# ML estimates for known or invented materials (not calculations)

Sc5In8Ga5Cu2 (P-6m2) | ML-r²SCAN | universal anisotropy index: 0.169
Nb₃SnSe₆ (P6₃/mcm) | ML-r²SCAN | estimated band gap with spin-orbit coupling: 0.00 eV
Sn₄Ga₃CuSr₂ (P4̄m2) | ML-r²SCAN | formation energy with spin-orbit coupling: -0.32 eV/atom
Al₄La₂Y₃ (P2₁/c) | ML-r²SCAN | cohesive energy with spin-orbit coupling: 4.23 eV/atom